formula; symmetry; system; functional; remark; result
1L-SnS contacted by Cu3Au(111); -; -; ML-r2SCAN+rVV10 with HSE06 band edges; this method failed a lab check; electron barrier 1.00 eV
amorphous FeCoNbB (atomic ratio Fe:Co:Nb:B = 45:18:7:30); -; -; ML-r2SCAN; a learned potential made the glass; formation energy -0.05 eV/atom
Au2AgPb; Fm-3m; (111) surface; ML-r2SCAN; -; work function 4.33 eV
CdSiTe3; I-42d; -; ML-G0W0 with spin-orbit coupling; -; estimated band gap 2.09 eV